These calculated values have been blurred a little, so none is exact

approximate HSE06 predicts that the nearest-neighbour pair of a single F interstitial and the N-on-O substitution in crystalline InGaZnO4, with Ga and Zn ordered in rows (remark: N_O–F_i(0) can rearrange into a lower defect; the host may rearrange around N_O–F_i(0); N_O–F_i can rearrange into a lower defect; F_i can rearrange into a lower defect) has a fixed-charge binding energy for N_O(0) + F_i(0) → N_O–F_i(0) of 1.68 eV.
approximate HSE06 gives B on Al's site next to Li on Al's site in wurtzite AlN a complex binding energy for total charge 0 of 0.67 eV.
approximate HSE06 gives the O_i defect in the first coordination shell of the Y_Al substitutional defect in α-Al2O3 (remark: the host may rearrange around O_i(+2)) an equilibrium binding energy at the valence band's top of 0.2 eV.
approximate HSE06 gives the nearest-neighbour configuration of a vacancy left by a missing O atom and a vacant O site in zircon-type HfSiO4 a binding energy of the pair in charge state 0 of 0.58 eV.